According to ML-r2SCAN+rVV10, ScTeI$_7$ in #156 has a cohesive energy per atom of 2.56 eV/atom.
At the ML-r2SCAN+rVV10 level, NaSnH15C15O5 in P-1 shows a cohesive energy per atom of 4.97 eV/atom.
According to ML-r²SCAN, SbMg2Ga4 in Fmmm has a cohesive energy per atom of 2.53 eV/atom.
At the ML-r²SCAN level, Mg5Cu6Zn in Immm shows a cohesive energy per atom of 2.83 eV/atom.
According to ML-r2SCAN+rVV10, Co2TeBr2 in I-4m2 has a cohesive energy per atom of 3.33 eV/atom.
At the ML-r²SCAN level, Ga$_3$ZrO$_6$ in #7 shows a cohesive energy per atom of 5.57 eV/atom.
At the ML-r²SCAN level, TlH2AsO3Se in Cm shows a cohesive energy per atom of 3.56 eV/atom.
According to ML-r²SCAN, La$_2$InPd$_3$Pb$_4$ in #115 has a cohesive energy per atom of 3.97 eV/atom.
According to ML-r²SCAN, ZnO2 in C2/c has a cohesive energy per atom of 3.25 eV/atom.
According to ML-r²SCAN, Be$_3$Ba in #221 has a cohesive energy per atom of 2.98 eV/atom.
According to ML-r²SCAN, Y$_3$Sb$_4$Se in #166 has a cohesive energy per atom of 4.36 eV/atom.
According to ML-r²SCAN, Na$_2$ZnIn$_3$ in #166 has a cohesive energy per atom of 1.96 eV/atom.
According to ML-r2SCAN+rVV10, Sc$_4$Ge$_3$ in #220 has a cohesive energy per atom of 5.10 eV/atom.
According to ML-r2SCAN+rVV10, TlSr$_2$InI$_6$ in #146 has a cohesive energy per atom of 3.13 eV/atom.
At the ML-r²SCAN level, Y$_3$BiS$_2$ in #15 shows a cohesive energy per atom of 5.25 eV/atom.
At the ML-r²SCAN level, Na4Zr2Ge3O12 in R-3c shows a cohesive energy per atom of 5.37 eV/atom.